Machine-learning estimates, not calculations

Task: estimate the surrogate r²SCAN+rVV10 result for the Re(0001)/WSi₂(001) interface (remark: this method has passed no lab check, and failed one on pairs that react).
Answer: ideal work of separation (W_sep) 4.67 J/m^2

Task: estimate the surrogate r²SCAN+rVV10 result for a MoSi₂(101)/RbCaF₃(110) stack (remark: this method failed a lab check: work of separation).
Answer: separation work 0.82 J/m^2

Task: estimate the surrogate r²SCAN+rVV10 result for a WB₂(0001)/BaS₃(100) stack (remark: this method failed a lab check: work of separation).
Answer: separation work 4.17 J/m^2

Task: estimate the surrogate r²SCAN+rVV10 result for the Al(111)/bixbyite-type In₂O₃(110) interface (remark: this method failed a lab check: a work of adhesion's change between two substrates).
Answer: ideal work of separation (W_sep) 1.97 J/m^2

Task: estimate the surrogate r²SCAN+rVV10 result for a CuGaO₂(011̄2)/TiPtSn(100) stack.
Answer: separation work 1.47 J/m^2

Task: estimate the surrogate r²SCAN+rVV10 result for a MoN(101̄0)/Pb(100) stack.
Answer: separation work 1.24 J/m^2

Q: What does surrogate r²SCAN+rVV10 give for I-42d CdSnAs2(110) on I-42d AgAlTe2(110)?
A: The separation work is 1.06 J/m^2.

Task: estimate the surrogate r²SCAN+rVV10 result for P-6m2 TaN(11-20) on Fm-3m GeTe(110) (remark: this method failed a lab check: work of separation).
Answer: separation work 1.86 J/m^2